These calculated values have been blurred a little, so none is exact

Compound; Space group; Case; Theory; Pair binding energy at total charge +2 [eV]
wurtzite BeO; P63mc; 1NN complex of an extra H atom between lattice sites with F occupying one O site; approximate HSE06; -0.59